Machine-learning estimates for real and hypothetical materials.

[ML-r2SCAN+U+rVV10] SnMoO4 (I-4, tetragonal): estimated band-gap energy = 2.84 eV
[ML-r2SCAN+U+rVV10] MnRhTeO6 (P-31c): average linear thermal expansion coefficient at room temperature = 7.6 10⁻⁶/K